Q: What does ML-RPBE give for the (01-13) surface of YbMg2N2 (space group P-3m1)?
A: The RPBE-calculated adsorption energy E_ads for OH is -1.93 eV.

Task: estimate the ML-RPBE result for an Al6Ca5O14(110) slab (space group Cmc21).
Answer: RPBE-calculated adsorption energy E_ads for OH 0.80 eV